A fitted model's guesses (not first-principles results)

Cs6Cu2Ge4Te3SeS8 (No. 2) by ML-r2SCAN+rVV10 → elastic stiffness constant C66 7.5 GPa
junction between In0.9375Ga0.0625As0.9375Sb0.0625 and AlAsSb (93.75% Sb), pseudomorphic on GaSb(001) by ML-HSE06 + spin-orbit coupling → estimated bandgap of AlAs0.0625Sb0.9375 1.50 eV
LaRhAg2Ni (P4/mmm) by ML-DFT (r2SCAN) → Im(ε) at 633 nm 24.5
BaMgFe2Al (I-4m2) by ML-DFT (r2SCAN) → cohesive energy per atom with spin-orbit coupling (SOC) 3.16 eV atom⁻¹
Si13H13ClN4O (No. 2) by ML-r2SCAN + spin-orbit coupling → conduction-band spin-splitting constant α 0.0000 eV Å
PdS2O6 (No. 15) by ML-r2SCAN + spin-orbit coupling → conduction band spin-splitting energy 0.0 meV
Y6PdCu2 (Immm) by ML-DFT (r2SCAN) → ε″ (interband, 0.5 eV) 65
CrRhPd4 (Fddd) by ML-DFT (r2SCAN) → density ρ 11.1 g/cm3